Surrogate-model predictions

3C-SiC, B_C-Mo_Si complex | ML-predicted HSE06 | complex binding energy with E_F at the conduction band's bottom: 0.44 eV